Task: estimate the ML-r2SCAN+rVV10 shifted to the HSE06 gap result for V14H24Br2N4O10 (P-1).
Answer: estimated onset above band gap 0.041 eV

Task: estimate the ML-DFT-HSE06 result for Ca3HfSi2O9 (P21/c).
Answer: estimated least direct gap with spin-orbit coupling 6.55 eV